{"formula": "perovskite GdGaO3", "xc": "ML-r²SCAN", "estimated hydrostatic deformation potential of the gap (dE_g/dlnV) [eV]": -10.4}
{"formula": "K4Ni3Sb2O10", "sg": "Pc", "xc": "ML-r2SCAN+U", "m_e* (DOS) [m_e]": 0.4}
{"formula": "CaGeAsF", "sg": "R-3", "xc": "ML-r²SCAN", "estimated lowest direct bandgap [eV]": 1.2}
{"formula": "ScTi2Y", "sg": "I4/mmm", "xc": "ML-GGA-PBEsol", "Young's modulus of elasticity [GPa]": 78}
{"formula": "Sc7Li2S2", "sg": "Imm2", "xc": "ML-r²SCAN", "smallest intraband plasma frequency [eV]": 0.8}
{"formula": "MgS/AlxGa1−xAs (x = 0.1875) heterostructure on GaAs(001)", "xc": "ML-HSE06 + spin-orbit coupling", "estimated energy gap of Al0.1875Ga0.8125As [eV]": 1.5}
{"formula": "ErCuPb", "sg": "P63mc", "xc": "ML-r²SCAN", "longitudinal sound velocity [km/s]": 3.7}
{"formula": "ZrS3", "sg": "Cmcm", "case": "substitutional N impurity at the S site, under the most favorable growth conditions for the defect", "xc": "ML-r2SCAN+rVV10 with HSE06 band edges", "remark": "further charges may be stable", "E_f(q = +1, E_F = E_VBM) [eV]": 2.4}